Machine-learning estimates (not first-principles results).

ML-r2SCAN run on trigonal Mg₄Zn₁₈Cr₂Co₉Ni₃ in No. 156 finished: bulk modulus = 113 GPa
ML-r²SCAN+rVV10 run on amorphous Ba64Al36 oxide (remark: a learned potential made the glass) finished: density = 4.87 g/cm³
ML-HSE06 + SOC run on Ga₀.₀₆₂₅In₀.₉₃₇₅As–CdSe₀.₅S₀.₅ heterointerface, (001) orientation, at the in-plane lattice constant of Hg₀.₂₅Mg₀.₇₅Se (remark: this method failed a lab check) finished: hole barrier from the first layer into the second = 1.08 eV
ML-HSE06 + SOC run on Ga₀.₂₅Al₀.₇₅As–cadmium sulfide heterointerface, (110) orientation, at the in-plane lattice constant of GaAs (remark: this method failed a lab check) finished: electron barrier from the first layer into the second = -0.94 eV